Calculated results with some random noise added

Calculations on a complex of Al at a Zr site and substitutional Al on the Zr sublattice in monoclinic ZrO2 [P21/c] with approximate HSE06 yield a charge transition level (0/-2) below the conduction band minimum of 3.51 eV.